These calculated values have been blurred a little, so none is exact

| Crystal | Symmetry | System | Theory | Complex binding energy, Ca_Hf(-2) + S_O(+2) → Ca_Hf–S_O(0) [eV] |
|---|---|---|---|---|
| monoclinic HfO2 | P21/c | nearest-neighbor pair of sulfur at an oxygen site and a Ca_Hf substitution | approximate HSE06 | 1.89 |